Estimated by a model fitted to DFT

{"compound": "3C-SiC", "space_group": "F-43m", "system": "Si-vacancy-assisted migration of Si-site Sn, charge state +2", "method": "surrogate r2SCAN", "migration barrier [eV]": 7.27}